compound & theory & remark & E$_c$ − E$_F$ at the interface [eV] \\
\hline
ScP on CdZnTe2(001) & ML-r2SCAN with HSE06 band edges & this method failed a lab check & 0.71 \\
K/4H-SiC(000$\bar{1}$) & ML-r2SCAN with HSE06 band edges & this method failed a lab check & 3.13 \\
Ag$_3$Sn/Si(001) & ML-r2SCAN with HSE06 band edges & this method failed a lab check & 0.59 \\
NbPd$_3$/Si(111), with Al segregated at the interface & ML-r2SCAN with HSE06 band edges & this method failed a lab check & 0.62 \\
ScPt3 on Si(111) & ML-r2SCAN with HSE06 band edges & this method failed a lab check & 0.62 \\
Hf$_2$Si/AlGaN$_2$(0001) & ML-r2SCAN with HSE06 band edges & this method failed a lab check & 0.78 \\
LaGa$_2$/AlGaN$_2$(10$\bar{1}$0) & ML-r2SCAN with HSE06 band edges & this method failed a lab check & 1.80 \\
ScRh$_3$/Si(111), with Hf segregated at the interface & ML-r2SCAN with HSE06 band edges & this method failed a lab check & 0.49 \\
Hf$_3$Ge$_2$/Si(110), with Pt segregated at the interface & ML-r2SCAN with HSE06 band edges & this method failed a lab check & 0.49 \\
WC/GaP(001) & ML-r2SCAN with HSE06 band edges & this method failed a lab check & 1.08 \\
Ta$_5$Si$_3$/diamond(111) & ML-r2SCAN with HSE06 band edges & this method failed a lab check & 4.23 \\
Ti$_2$N/AlGaAs$_2$(110) & ML-r2SCAN with HSE06 band edges & this method failed a lab check & 0.78 \\